| Formula | Symmetry | Theory | Birefringence at long wavelengths |
|---|---|---|---|
| AgAs2Ca2Cu | P-6m2 | ML-r²SCAN shifted to the HSE06 gap | 0.40 |
| CaSb2O4 | I41/a | ML-r²SCAN shifted to the HSE06 gap | 0.061 |
| BiF30NO5S3 | Cmmm | ML-r²SCAN+rVV10 shifted to the HSE06 gap | 0.0215 |
| F3H4NOY | Pma2 | ML-r²SCAN+rVV10 shifted to the HSE06 gap | 0.0237 |
| Sr4Ga6MoO16 | I-4m2 | ML-r²SCAN shifted to the HSE06 gap | 0.0107 |
| Ba5I2O12 | Pnma | ML-r²SCAN shifted to the HSE06 gap | 0.0134 |
| BaCs3F17Fe2Sr2 | P-1 | ML-r²SCAN shifted to the HSE06 gap | 0.076 |
| Mo2O9Zn3 | P-1 | ML-r²SCAN shifted to the HSE06 gap | 0.029 |
| BaGe2P4Sr | I-42d | ML-r²SCAN shifted to the HSE06 gap | 0.228 |
| IK3O5 | Cmcm | ML-r²SCAN shifted to the HSE06 gap | 0.041 |
| Al2O5Si | Pmmn | ML-r²SCAN shifted to the HSE06 gap | 0.0153 |
| AgRbS3Th | Cmcm | ML-r²SCAN+rVV10 shifted to the HSE06 gap | 0.172 |
| Ag2F6SrZn | P21/c | ML-r²SCAN shifted to the HSE06 gap | 0.0076 |
| C10H15N3O4 | Pc | ML-r²SCAN+rVV10 shifted to the HSE06 gap | 0.32 |
| Sr3Y3Bi7RuO21 | P-1 | ML-r²SCAN shifted to the HSE06 gap | 0.128 |
| F6GaY3 | P-4m2 | ML-r²SCAN shifted to the HSE06 gap | 0.38 |
| Ge12H18O5 | C2/m | ML-r²SCAN+rVV10 shifted to the HSE06 gap | 0.120 |
| Ba3HfSe5 | C2/c | ML-r²SCAN shifted to the HSE06 gap | 0.065 |
| FHg2O5V | I4mm | ML-r²SCAN+U+rVV10 shifted to the HSE06 gap | 0.247 |
| NaLu2TlS4 | R-3m | ML-r²SCAN+rVV10 shifted to the HSE06 gap | 0.076 |
| Mo16S31 | R3m | ML-r²SCAN+rVV10 shifted to the HSE06 gap | 0.72 |
| BiI5K2O15 | Aem2 | ML-r²SCAN shifted to the HSE06 gap with spin–orbit coupling | 0.061 |
| BiIMgO2 | Cmcm | ML-r²SCAN shifted to the HSE06 gap | 0.118 |
| Ag2GeMgTe4 | I-42m | ML-r²SCAN+rVV10 shifted to the HSE06 gap | 0.155 |